Estimated by a model fitted to DFT

Crystal & Method & Remark & Work of separation [J/m²] \\
\hline
Li(111) with a CuAl$_2$(110) overlayer & ML-predicted r2SCAN+rVV10 & - & 1.99 \\
BaPdS$_2$(010) with a Si(111) overlayer & ML-predicted r2SCAN+rVV10 & - & 1.3 \\
YB$_2$(11$\bar{2}$0) with a Zr(10$\bar{1}$1) overlayer & ML-predicted r2SCAN+rVV10 & - & 3.46 \\
CoGa(111) with a Dy(10$\bar{1}$0) overlayer & ML-predicted r2SCAN+rVV10 & - & 3.83 \\
CuPd(110) on top of YF$_3$(111) (β-YF3 type) & ML-predicted r2SCAN+rVV10 & this method failed a lab check: a work of adhesion's change between two substrates & 0.59 \\
P42/mnm TiO2(101) on P-3m1 MgBe2N2(10-11) & ML-predicted r2SCAN+rVV10 & - & 1.26 \\
cubic GaN(110) with a TbZn(110) overlayer & ML-predicted r2SCAN+rVV10 & this method failed a lab check: work of separation & 2.46 \\
Bi$_2$O$_2$Te(103) with a Ru(10$\bar{1}$0) overlayer & ML-predicted r2SCAN+rVV10 & this method failed a lab check: work of separation & 2.21 \\
P-62m Pd2Ge(10-10) on Fd-3m LaRh2(100) & ML-predicted r2SCAN+rVV10 & - & 3.17 \\
Mg(0001) on top of Si$_3$N$_4$(0001) (β-silicon nitride structure) & ML-predicted r2SCAN+rVV10 & this method failed its lab check & 1.86 \\
Nd$_2$O$_3$(0001) with a TiIr$_3$(100) overlayer & ML-predicted r2SCAN+rVV10 & this method failed a lab check: work of separation & 1.95 \\
BaNbO$_3$(100) with a PdSi(011) overlayer & ML-predicted r2SCAN+rVV10 & - & 1.69 \\
Pt$_2$Si(100) with a ZrC(100) overlayer & ML-predicted r2SCAN+rVV10 & - & 2.69 \\
Nb(100) with a TiSi(210) overlayer & ML-predicted r2SCAN+rVV10 & - & 3.48 \\
Pmn21 Cu2ZnSiS4(010) on P-3m1 SrMg2N2(0001) & ML-predicted r2SCAN+rVV10 & - & 1.03 \\
Pnma TiSi(001) on C2/c SrGeO3(10-1) & ML-predicted r2SCAN+rVV10 & this method failed a lab check: work of separation & 1.3 \\
Pnma IrGe(101) on P-62m CaAgAs(10-10) & ML-predicted r2SCAN+rVV10 & this method failed a lab check: work of separation & 2.12 \\
Fm-3m Pd(100) on P6/mmm VB2(10-12) & ML-predicted r2SCAN+rVV10 & - & 4.61 \\
Pnma TcP3(100) on Pmc21 AlGaN2(110) [wurtzite (10-10)] & ML-predicted r2SCAN+rVV10 & - & 2.45 \\
ZnGeN$_2$(100) with a bcc W(100) overlayer & ML-predicted r2SCAN+rVV10 & this method failed a lab check: work of separation & 3.63 \\
Ba$_3$SiO$_5$(110) with a LuMg(110) overlayer & ML-predicted r2SCAN+rVV10 & this method failed a lab check: work of separation & 1.63 \\
TiN(001) on top of Al$_2$O$_3$(11$\bar{2}$0) (corundum structure) & ML-predicted r2SCAN+rVV10 & this method failed a lab check: a work of adhesion's change between two substrates & 0.91 \\
I4/mmm In(001) on P21/m Ir4Si5(001) & ML-predicted r2SCAN+rVV10 & - & 2.25 \\
ZnGa$_2$S$_4$(100) with a CaMoO$_4$(001) overlayer & ML-predicted r2SCAN+rVV10 & - & 0.33 \\